Ti5Te4 (I4/m) was studied in ML-PBEsol, where its room-temperature resistivity equals 125 μΩ cm.